According to ML-r2SCAN meta-GGA, Pt<sub>9</sub>MoSc<sub>2</sub> (P4/mmm) has a phonon-limited resistivity at 300 K of 25.6 μΩ cm.